Learned estimates of DFT results for real and hypothetical materials (not first-principles results)

Calculations on AlAs0.875P0.125/AlAs0.8125Sb0.1875 on GaAs(001) with ML-HSE06+SOC (remark: this method failed a lab check) yield a CBO (AlAs0.8125Sb0.1875 relative to AlAs0.875P0.125) of 0.0 eV.
Calculations on Hg0.5Zn0.5S/Al0.875Ga0.125As on Si(001) with ML-HSE06+SOC (remark: this method failed a lab check) yield a CBO (Al0.875Ga0.125As relative to Hg0.5Zn0.5S) of 0.9 eV.
With ML-HSE06+SOC, we obtain for AlAs0.75P0.25/AlP0.875Sb0.125 on GaAs(001) (remark: this method failed a lab check) a CBO (AlP0.875Sb0.125 relative to AlAs0.75P0.25) of -0.2 eV.
Calculations on the InxGa1−xSb (x = 0.4375)/InxAl1−xAs (x = 0.75) heterojunction on a (001) InAs substrate with ML-HSE06+SOC (remark: this method failed a lab check) yield a CBO (In0.75Al0.25As relative to In0.4375Ga0.5625Sb) of -0.5 eV.
With ML-HSE06+SOC, we obtain for the Si1−xGex (x = 0.90625)/Si1−xGex (x = 0.625) heterojunction on a (001) Si0.5Ge0.5 substrate (remark: this method failed a lab check) a CBO (Si0.375Ge0.625 relative to Si0.09375Ge0.90625) of -0.1 eV.
Calculations on the InAs1−xPx (x = 0.0625)/AlxGa1−xSb (x = 0.6875) heterojunction on a (001) InAs substrate with ML-HSE06+SOC (remark: this method failed a lab check) yield a CBO (Al0.6875Ga0.3125Sb relative to InAs0.9375P0.0625) of 1.3 eV.
Calculations on the In0.75Al0.1875Ga0.0625P/InxAl1−xAs (x = 0.125) heterojunction on a (110) GaAs0.1875Sb0.8125 substrate with ML-HSE06+SOC (remark: this method failed a lab check) yield a CBO (In0.125Al0.875As relative to In0.75Al0.1875Ga0.0625P) of 0.4 eV.
With ML-HSE06+SOC, we obtain for the Si1−xGex (x = 0.46875)/InP heterojunction on a (001) GaAs0.5625P0.4375 substrate (remark: this method failed a lab check) a CBO (InP relative to Si0.53125Ge0.46875) of 0.0 eV.
Calculations on the Al0.9375Ga0.0625As0.375Sb0.625/Al0.6875Ga0.3125As0.5Sb0.5 heterojunction on a (001) Al0.125Ga0.875Sb substrate with ML-HSE06+SOC (remark: this method failed a lab check) yield a CBO (Al0.6875Ga0.3125As0.5Sb0.5 relative to Al0.9375Ga0.0625As0.375Sb0.625) of 0.0 eV.
With ML-HSE06+SOC, we obtain for Ga/Al0.5625Ga0.4375As on GaAs(110) (remark: this method failed a lab check) a CBO (Al0.5625Ga0.4375As relative to Ga) of 0.3 eV.
With ML-HSE06+SOC, we obtain for the ZnS1−xTex (x = 0.125)/ZnS heterojunction on a (110) Zn0.9375Cd0.0625S substrate (remark: this method failed a lab check) a CBO (ZnS relative to ZnS0.875Te0.125) of 0.1 eV.
Calculations on the Zn0.4375Cd0.375Mg0.1875S0.1875Te0.8125/CdS1−xSex (x = 0.625) heterojunction on a (001) ZnTe substrate with ML-HSE06+SOC (remark: this method failed a lab check) yield a CBO (CdS0.375Se0.625 relative to Zn0.4375Cd0.375Mg0.1875S0.1875Te0.8125) of -0.9 eV.
Calculations on the GaAs/InxAl1−xAs (x = 0.0625) heterojunction on a (110) Ge substrate with ML-HSE06+SOC (remark: this method failed a lab check) yield a CBO (In0.0625Al0.9375As relative to GaAs) of 0.1 eV.
Calculations on In0.25Ga0.75As0.5625P0.4375/AlAs0.125Sb0.875 on In0.5Al0.5As(001) with ML-HSE06+SOC (remark: this method failed a lab check) yield a CBO (AlAs0.125Sb0.875 relative to In0.25Ga0.75As0.5625P0.4375) of 0.6 eV.
Calculations on the AlSb/AlAs1−xSbx (x = 0.875) heterojunction on a (001) InP substrate with ML-HSE06+SOC (remark: this method failed a lab check) yield a CBO (AlAs0.125Sb0.875 relative to AlSb) of 0.0 eV.
Calculations on the AlxGa1−xN (x = 0.375)/InxGa1−xN (x = 0.25) heterojunction on a (10−10) GaN substrate with ML-HSE06+SOC (remark: this method failed a lab check) yield a CBO (In0.25Ga0.75N relative to Al0.375Ga0.625N) of -1.0 eV.
With ML-HSE06+SOC, we obtain for the In0.5625Ga0.4375As0.875P0.125/In0.625Al0.1875Ga0.1875As heterojunction on a (001) In0.75Ga0.25As substrate (remark: this method failed a lab check) a CBO (In0.625Al0.1875Ga0.1875As relative to In0.5625Ga0.4375As0.875P0.125) of 0.1 eV.
Calculations on the GaAs1−xSbx (x = 0.6875)/AlxGa1−xSb (x = 0.5) heterojunction on a (001) InAs substrate with ML-HSE06+SOC (remark: this method failed a lab check) yield a CBO (Al0.5Ga0.5Sb relative to GaAs0.3125Sb0.6875) of 0.7 eV.
With ML-HSE06+SOC, we obtain for the ZnxCd1−xSe (x = 0.5625)/Ge heterojunction on a (110) In0.125Ga0.875As substrate (remark: this method failed a lab check) a CBO (Ge relative to Zn0.5625Cd0.4375Se) of 0.1 eV.
Calculations on the ZnS1−xTex (x = 0.9375)/In0.375Al0.625As0.4375Sb0.5625 heterojunction on a (001) GaSb substrate with ML-HSE06+SOC (remark: this method failed a lab check) yield a CBO (In0.375Al0.625As0.4375Sb0.5625 relative to ZnS0.0625Te0.9375) of -0.4 eV.
Calculations on the In0.25Al0.125Ga0.625As/MgS heterojunction on a (001) GaAs substrate with ML-HSE06+SOC (remark: this method failed a lab check) yield a CBO (MgS relative to In0.25Al0.125Ga0.625As) of 0.6 eV.
Calculations on the GaAs/AlAs1−xPx (x = 0.4375) heterojunction on a (110) In0.0625Al0.9375As substrate with ML-HSE06+SOC (remark: this method failed a lab check) yield a CBO (AlAs0.5625P0.4375 relative to GaAs) of 0.1 eV.
Calculations on InAs/Si0.96875Sn0.03125 on GaAs(110) with ML-HSE06+SOC (remark: this method failed a lab check) yield a CBO (Si0.96875Sn0.03125 relative to InAs) of 0.2 eV.
With ML-HSE06+SOC, we obtain for the GaP1−xSbx (x = 0.6875)/InP heterojunction on a (001) Ge0.875Sn0.125 substrate (remark: this method failed a lab check) a CBO (InP relative to GaP0.3125Sb0.6875) of -0.5 eV.